Surrogate-model predictions

Crystal & Method & Remark & Work of separation [J/m²] \\
\hline
SnO(001) with a Ba$_{3}$SnO(110) overlayer & ML-estimated r2SCAN+rVV10 & this method failed a lab check: work of separation & 0.5 \\
Pm-3m HoRh(110) on R-3m MgCN2(01-12) & ML-estimated r2SCAN+rVV10 & this method failed a lab check: work of separation & 0.9 \\